Predictions of a model fitted to DFT for real and hypothetical materials.

* monoclinic Ag$_{2}$CdGeTe$_{4}$ (Pc, No. 7), (010) surface: ML-r2SCAN+rVV10 ionization energy 5.3 eV
* cubic Cs$_{2}$CoPdF$_{6}$ (Fm$\bar{3}$m, No. 225), (111) surface: ML-DFT (r2SCAN) ionization energy 4.2 eV